Surrogate-model predictions

[ML-predicted HSE06] wurtzite GaN (space group P63mc), Hf on Ga's site next to interstitial Ga (remark: shallow levels aren't counted): (+2/0) thermodynamic transition level above the valence band edge = 2.83 eV
[ML-predicted HSE06] β-Ga₂O₃, Mo_Ga-Ti_Ga: binding energy of the complex (energy released on pairing) for Mo_Ga× + Ti_Ga• → (Mo_Ga-Ti_Ga)• = 0.06 eV
[ML-estimated HSE06] α-quartz SiO2 (space group P3221), S on O's site next to Sr on Si's site (remark: shallow levels aren't counted): (+1/0) thermodynamic transition level above the valence band edge = 2.66 eV
[estimated HSE06] monoclinic HfO2 (space group P21/c), Al on Hf's site next to interstitial vanadium (V, which isn't a vacancy) (remark: shallow levels aren't counted): (+3/+2) thermodynamic transition level above the valence band edge = 0.04 eV
[estimated HSE06] wurtzite BeO (space group P63mc), N on O's site next to Sb on Be's site: binding energy of the complex (energy released on pairing) for N_O′ + Sb_Be••• → (N_O-Sb_Be)•• = 4.05 eV
[ML-predicted r²SCAN] hcp Ti (space group P6₃/mmc), diffusion of Ti-site B via Ti vacancies: migration barrier = 1.2 eV
[surrogate r²SCAN] hexagonal La₂O₃ (space group P3̄m1), migration of the Cl interstitial, triply positive: migration barrier = 1.5 eV
[ML-HSE06] ordered Hf₀.₅Zr₀.₅O₂ (space group Pc), Mg_Zr-Sb_Zr, an ordered alloy: binding energy of the complex (energy released on pairing) for Mg_Zr′′ + Sb_Zr′ → (Mg_Zr-Sb_Zr)′′′ = -0.03 eV
[ML-estimated HSE06] Si, O_Si-Sn_Si (remark: shallow levels aren't counted): (+1/0) thermodynamic transition level above the valence band edge = 0.51 eV
[ML-predicted HSE06] α-Al2O3 (space group R-3c), Sn on Al's site next to a vacancy of O (remark: shallow levels aren't counted): (−1/−2) thermodynamic transition level above the valence band edge = 7.33 eV
[ML-HSE06] zircon-type ZrSiO₄ (space group I4₁/amd), migration of the Be interstitial, doubly positive: migration barrier = 0.38 eV
[ML-predicted HSE06] InGaZnO4 (space group P2/m), Zr on Ga's site next to interstitial vanadium (V, which isn't a vacancy), an ordered alloy: binding energy of the complex (energy released on pairing) for Zr_Ga• + vanadiumᵢ•• → (Zr_Ga-vanadiumᵢ)••• = -0.53 eV
[surrogate HSE06] bixbyite In₂O₃, S_O-V_O: binding energy of the complex (energy released on pairing) for S_O× + V_O•• → (S_O-V_O)•• = 0.54 eV
[ML-predicted HSE06] MgO (magnesium oxide), C_O-N_O: binding energy of the complex (energy released on pairing) for neutral pair from neutral constituents = 1.82 eV
[ML-estimated HSE06] ZnO (zinc oxide), Si_O-Mnᵢ: binding energy of the complex (energy released on pairing) for Si_O• + Mnᵢ•• → (Si_O-Mnᵢ)••• = 1.2 eV
[estimated HSE06] CuAu-I ordered In₀.₅Ga₀.₅As, N_As-Zn_In, an ordered alloy: binding energy of the complex (energy released on pairing) for E_F at the VBM = -0.07 eV